Neural-network predictions for known or invented materials (not calculations)

Q: What does ML-r2SCAN+rVV10 give for GeSeS (Pmm2, orthorhombic) (300 K)?
A: The percentage of κ_lat carried by phonon coherences is 0.4.